Machine-learning estimates, not calculations

{"formula": "monoclinic YTaO4(001) on an orthorhombic LiB3O5(210) substrate", "xc": "estimated r2SCAN+rVV10", "work of separation [J/m²]": 1.33}
{"formula": "hexagonal Na3As(0001) on a cubic RbH(100) substrate", "xc": "estimated r2SCAN+rVV10", "work of separation [J/m²]": 0.4}